compound & space group & theory & refractive index \\
\hline
Ag$_2$ZnGeTe$_4$ & I$\bar{4}$ & ML-r2SCAN & 3.45 \\
Gd3AgO6 & Cmc21 & ML-HSE06 & 2.22 \\